Sr11B14O32 in C2, B vacancy, in the growth that favours it most by ML-r2SCAN with HSE06 band edges (remark: further charges may be stable) -> defect formation energy at mid-gap 3.0 eV
Cd3 O5 Si1 in #215, vacant Si site, Δμ at the growth limit of lowest defect ΔH_f by ML-r2SCAN with HSE06 band edges (remark: further charges may be stable) -> defect formation energy at mid-gap 5.6 eV
Al2 B28 Be1 in #1, Al self-interstitial, Δμ at the growth limit of lowest defect ΔH_f by ML-r2SCAN with HSE06 band edges (remark: further charges may be stable) -> defect formation energy at mid-gap 2.6 eV
InAlSb2 in I-42d, Se on Sb's site, in the growth that favours it most by ML-r2SCAN+rVV10 with HSE06 band edges (remark: further charges may be stable) -> defect formation energy at mid-gap 1.0 eV
Ca2Mg3H2Si2O8 in P21/c, N on O's site by an ML model of the study of a defect (r2SCAN, against HSE06's band edges, with one trapped carrier's self-interaction removed) (remark: further charges may be stable) -> E_form (mid-gap Fermi level, growth conditions favoring the defect) 2.0 eV
Al2 Cd1 Te4 in #82, Ag-on-Cd substitution, Δμ at the growth limit of lowest defect ΔH_f by ML-r2SCAN+rVV10 with HSE06 band edges (remark: further charges may be stable) -> defect formation energy at mid-gap -0.1 eV
ordered Cd0.5Zn0.5S in #115, Pb-on-Cd substitution by an ML model of the study of a defect (r2SCAN, against HSE06's band edges) (remark: further charges may be stable) -> E_form (mid-gap Fermi level, growth conditions favoring the defect) 1.0 eV
Ca3 O9 Si2 Zr1 in #14, Nb-on-Zr substitution, Δμ at the growth limit of lowest defect ΔH_f by ML-r2SCAN with HSE06 band edges (remark: further charges may be stable) -> defect formation energy at mid-gap 0.2 eV
Bi2 Sn2 Te5 in #164, vacant Sn site, Δμ at the growth limit of lowest defect ΔH_f by ML-r2SCAN with HSE06 band edges (remark: further charges may be stable) -> defect formation energy at mid-gap -0.4 eV
ZnBeTe2 in Cmmm, interstitial H by an ML model of the study of a defect (r2SCAN, against HSE06's band edges) (remark: further charges may be stable) -> E_form (mid-gap Fermi level, growth conditions favoring the defect) 1.5 eV
Be1 Cu2 Se4 Sn1 in #82, interstitial H, Δμ at the growth limit of lowest defect ΔH_f by ML-r2SCAN+rVV10 with HSE06 band edges (remark: further charges may be stable) -> defect formation energy at mid-gap 1.7 eV
Al4 C3 in #166, Pr-on-Al substitution, Δμ at the growth limit of lowest defect ΔH_f by ML-r2SCAN with HSE06 band edges (remark: further charges may be stable) -> defect formation energy at mid-gap 2.9 eV
TiO2 in Pbcn, interstitial O, in the growth that favours it most by ML-r2SCAN with HSE06 band edges (remark: further charges may be stable) -> defect formation energy at mid-gap 3.3 eV
Ba1 O6 Te2 in #63, Nb-on-Te substitution by an ML model of the study of a defect (r2SCAN, against HSE06's band edges) (remark: further charges may be stable) -> E_form (mid-gap Fermi level, growth conditions favoring the defect) 1.5 eV
ScSb3Te6 in R-3m, Fe on Sb's site by an ML model of the study of a defect (r2SCAN+rVV10, against HSE06's band edges) (remark: further charges may be stable) -> E_form (mid-gap Fermi level, growth conditions favoring the defect) 0.5 eV
Bi1 Li2 Te1 Y1 in #166, Te self-interstitial, Δμ at the growth limit of lowest defect ΔH_f by ML-r2SCAN with HSE06 band edges (remark: further charges may be stable) -> defect formation energy at mid-gap 2.8 eV
Au1 N2 P1 in #122, Ge-on-P substitution by an ML model of the study of a defect (r2SCAN+rVV10, against HSE06's band edges, with one trapped carrier's self-interaction removed) (remark: further charges may be stable) -> E_form (mid-gap Fermi level, growth conditions favoring the defect) 0.7 eV
SrGa2O4 in P21/c, interstitial Sr, in the growth that favours it most by ML-r2SCAN with HSE06 band edges (remark: further charges may be stable) -> defect formation energy at mid-gap -0.1 eV
Cu1 P1 S4 Sr2 in #82, vacant Sr site, Δμ at the growth limit of lowest defect ΔH_f by ML-r2SCAN with HSE06 band edges (remark: further charges may be stable) -> defect formation energy at mid-gap -0.1 eV
As2 Mn2 O7 in #5, As antisite on the Mn site, Δμ at the growth limit of lowest defect ΔH_f by ML-r2SCAN with HSE06 band edges (remark: further charges may be stable) -> defect formation energy at mid-gap 1.5 eV
AgInTeS in Cc, Mg on In's site, in the growth that favours it most by ML-r2SCAN+rVV10 with HSE06 band edges (remark: further charges may be stable) -> defect formation energy at mid-gap 0.9 eV
O9 Sc4 Y2 in #165, vacant O site, Δμ at the growth limit of lowest defect ΔH_f by ML-r2SCAN with HSE06 band edges (remark: further charges may be stable) -> defect formation energy at mid-gap -0.8 eV
ordered AgGa0.5Al0.5Se2 in #82, Al antisite on the Ga site, Δμ at the growth limit of lowest defect ΔH_f by ML-r2SCAN+rVV10 with HSE06 band edges (remark: further charges may be stable) -> defect formation energy at mid-gap 0.0 eV
Mg1 O3 Ti1 in #161, N-on-O substitution, Δμ at the growth limit of lowest defect ΔH_f by ML-r2SCAN with HSE06 band edges (remark: further charges may be stable) -> defect formation energy at mid-gap 2.3 eV